Rough figures, taken from calculations and perturbed at random.

For a Si vacancy paired with a vanadium substitutional on Si in 4H-silicon carbide (remark: vanadium_Si–v_Si(0) can rearrange into a lower defect; vanadium_Si–v_Si can rearrange into a lower defect; v_Si can rearrange into a lower defect), we find the approximate DFT-HSE06 complex binding energy for neutral defects (energy released on pairing) to be about 1.0 eV.
In this work, the complex binding energy for neutral defects (energy released on pairing) for Al on Si's site next to B on Si's site in 3C-SiC (F-43m) (remark: Al_Si(0) may not be converged) at the approximate DFT-HSE06 level is about 0.19 eV.
The approximate DFT-HSE06 data give the complex binding energy for neutral defects (energy released on pairing) for In on Hf's site next to Ta on Hf's site in monoclinic HfO2 (P21/c) as 3.8 eV.
Using approximate DFT-HSE06, we find that the complex binding energy for neutral defects (energy released on pairing) for V_{Si}–V_{C} in 3C-silicon carbide (F-43m) (remark: v_Si can rearrange into a lower defect) is 4.75 eV.
Evaluating the complex binding energy for neutral defects (energy released on pairing) for Y_{Zr}–F_{O} in zirconium orthosilicate (I41/amd) with approximate DFT-HSE06 gives about 5.75 eV.
In the case of interstitial F next to interstitial H in wurtzite GaN (P63mc) (remark: F_i–H_i can rearrange into a lower defect; F_i can rearrange into a lower defect), the complex binding energy for neutral defects (energy released on pairing) from approximate DFT-HSE06 is about 3.7 eV.
In approximate DFT-HSE06, the complex binding energy for neutral defects (energy released on pairing) associated with P on Si's site next to Sn on Ge's site in zinc-blende SiGe (F-43m, an ordered alloy) (remark: P_Si–Sn_Ge(+1) can rearrange into a lower defect; P_Si(+1) can rearrange into a lower defect; Sn_Ge(0) can rearrange into a lower defect) is about 0.18 eV.
The complex binding energy for neutral defects (energy released on pairing) for N_{i}–S_{Si} in silicon-I, according to approximate DFT-HSE06, is 1.83 eV.
The approximate DFT-HSE06 value of the complex binding energy for neutral defects (energy released on pairing) for Li_{Ga}–F_{O} in monoclinic gallia is about 3.77 eV.
Within the approximate DFT-HSE06 approximation, the complex binding energy for neutral defects (energy released on pairing) for Y_{Zr}–Nb_{Zr} in monoclinic zirconium oxide takes the value 3.67 eV.
The complex binding energy for neutral defects (energy released on pairing) obtained with approximate DFT-HSE06 for Te_{As}–N_{As} in zinc-blende gallium(III) arsenide (F-43m) is 0.07 eV.
The approximate DFT-HSE06 value of the complex binding energy for neutral defects (energy released on pairing) for Zn_{Sn}–Ta_{Sn} in cassiterite (stannic oxide) is about 3.0 eV.
Turning to Ge_{Ga}–Cd_{Ga} in wurtzite gallium(III) nitride, the approximate DFT-HSE06 complex binding energy for neutral defects (energy released on pairing) amounts to 3.21 eV.
With approximate DFT-HSE06, the complex binding energy for neutral defects (energy released on pairing) for H_{i}–Nb_{Mo} in 2H-molybdenum(IV) sulfide is about 1.53 eV.
Applied to Li on Al's site next to O on N's site in wurtzite AlN (P63mc), approximate DFT-HSE06 gives the complex binding energy for neutral defects (energy released on pairing) as 5.6 eV.
Estimated complex binding energy for neutral defects (energy released on pairing) for S_{N}–In_{Ga} in α-gallium(III) nitride (approximate DFT-HSE06): -0.29 eV.
